Rough figures, taken from calculations and perturbed at random

* zinc-blende InP, C at a site normally held by P and the In monovacancy on neighbouring sites: approximate HSE06 (remark: C_P–v_In(+3) can rearrange into a lower defect; C_P–v_In can rearrange into a lower defect; v_In(0) can rearrange into a lower defect; the host may rearrange around v_In(0); v_In can rearrange into a lower defect) binding energy of the +3 complex 2.61 eV
* bulk 2H-MoS2, complex of the S monovacancy and one N atom in place of a host S atom at nearest-neighbour separation: approximate HSE06 binding energy (positive if they attract) (N_S(-1) + v_S(0) → N_S–v_S(-1)) 0.65 eV
* diamond, Al on C's site next to N on C's site: approximate HSE06 binding energy, neutral complex from neutral partners 5.79 eV
* 3C-SiC (F-43m), nearest-neighbour configuration of N occupying one C site and B on the Si sublattice: approximate HSE06 binding energy, neutral complex from neutral partners 2.59 eV
* wurtzite GaN, single Cd atom replacing Ga with a single Ga interstitial as its nearest neighbour: approximate HSE06 binding energy associated with Cd_Ga(-1) + Ga_i(+1) → Cd_Ga–Ga_i(0) 0.53 eV
* alpha-Ge, N_Ge-O_i pair: approximate HSE06 binding energy when E_F lies at the conduction band's bottom 0.91 eV
* monoclinic Ga2O3, S on the O site beside Ge at a Ga site: approximate HSE06 pair binding energy at total charge +3 -0.8 eV
* alpha-quartz SiO2 (P3221), nearest-neighbour configuration of N at a site normally held by O and substitutional Al on the Si site: approximate HSE06 charge-conserving binding energy for Al_Si(0) + N_O(0) → Al_Si–N_O(0) 1.32 eV
* silicon, nearest-neighbor pair of a Cr_i interstitial and C substituting for Si: approximate HSE06 binding energy (positive if they attract) (between neutral defects) -0.01 eV
* monoclinic HfO2, nearest-neighbor pair of tungsten substituting for hafnium and a La_Hf substitution: approximate HSE06 stabilization energy of the pair in La_Hf(0) + W_Hf(+2) → La_Hf–W_Hf(+2) 0.56 eV
* zinc-blende GaP (F-43m), nearest-neighbor pair of a Zn atom occupying a Ga site and Te replacing a P atom: approximate HSE06 binding energy, neutral complex from neutral partners 3.39 eV
* alpha-Al2O3 (R-3c), Zn in place of one Al atom beside Y at an Al site: approximate HSE06 binding energy (positive if they attract) (between neutral defects) 0.4 eV